Approximate values from a learned model for possibly hypothetical materials (not calculations):

ML-r2SCAN with HSE06's shift predicts that amorphous P39Ni36Y25 oxide (remark: a learned potential made the glass; this method failed a lab check) has an estimated optical band gap E$_g$ from the Tauc plot of 5.3 eV.
ML-r2SCAN with HSE06's shift gives amorphous B74Ag22Zn4 oxide (remark: a learned potential made the glass; this method failed a lab check) an estimated optical band gap E$_g$ from the Tauc plot of 4.9 eV.
ML-r2SCAN with HSE06's shift gives amorphous Zr52Ti28Na13B7 oxide (remark: a learned potential made the glass; this method failed a lab check) an estimated optical band gap E$_g$ from the Tauc plot of 4.4 eV.
ML-r2SCAN with HSE06's shift gives Si$_{0.56}$Te$_{0.4}$As$_{0.04}$ glass (remark: a learned potential made the glass; this method failed a lab check) an estimated optical band gap E$_g$ from the Tauc plot of 1.1 eV.
ML-r2SCAN with HSE06's shift predicts that amorphous Ta59Hf41 oxide (remark: a learned potential made the glass; this method failed a lab check) has an estimated optical band gap E$_g$ from the Tauc plot of 4.8 eV.
ML-r2SCAN with HSE06's shift predicts that Sr$_{0.57}$Y$_{0.43}$O$_{1.21}$ glass (remark: a learned potential made the glass; this method failed a lab check) has an estimated optical band gap E$_g$ from the Tauc plot of 4.3 eV.
ML-r2SCAN with HSE06's shift predicts that Si$_{0.67}$Al$_{0.17}$Na$_{0.16}$O$_{1.68}$ glass (remark: a learned potential made the glass; this method failed a lab check) has an estimated optical band gap E$_g$ from the Tauc plot of 6.6 eV.
ML-r2SCAN with HSE06's shift predicts that Te$_{0.59}$Zr$_{0.41}$O$_2$ glass (remark: a learned potential made the glass; this method failed a lab check) has an estimated optical band gap E$_g$ from the Tauc plot of 3.8 eV.
ML-r2SCAN with HSE06's shift predicts that amorphous Si90Al10 oxynitride with 59% N (remark: a learned potential made the glass; this method failed a lab check) has an estimated optical band gap E$_g$ from the Tauc plot of 5.0 eV.
ML-r2SCAN with HSE06's shift predicts that Ti$_{0.79}$Bi$_{0.11}$Ta$_{0.1}$O$_2$ glass (remark: a learned potential made the glass; this method failed a lab check) has an estimated optical band gap E$_g$ from the Tauc plot of 3.9 eV.
ML-r2SCAN with HSE06's shift gives W$_{0.44}$Ta$_{0.29}$Ti$_{0.21}$Hf$_{0.06}$O$_{2.58}$ glass (remark: a learned potential made the glass; this method failed a lab check) an estimated optical band gap E$_g$ from the Tauc plot of 4.1 eV.
ML-r2SCAN with HSE06's shift predicts that Bi$_{0.71}$Ti$_{0.29}$O$_{1.65}$ glass (remark: a learned potential made the glass; this method failed a lab check) has an estimated optical band gap E$_g$ from the Tauc plot of 3.4 eV.